A fitted model's guesses for known or invented materials.

Compound & Space group & System & Method & Remark & Result \\
\hline
zirconium titanium germanium oxynitride glass (Zr$_{0.69}$Ti$_{0.24}$Ge$_{0.07}$O$_{1.042}$N$_{0.639}$) & - & - & ML-r²SCAN+rVV10 & a learned potential made the glass & density 5.25 g/cm³ \\
bilayer HfTeSe & - & - & ML-r²SCAN+rVV10 & this method failed a lab check & work of separation 0.287 J/m² \\
Pd$_{3}$Sn/AlGaN$_{2}$(0001) interface & - & - & ML-DFT (r2SCAN) & - & interface energy 1.50 J/m² \\
SrZn$_{4}$O$_{5}$ (strontium zinc oxide) & P3m1 & (01$\bar{1}$3) surface, from the bulk band edges & ML-hybrid DFT (HSE06) & - & ionization potential 5.29 eV \\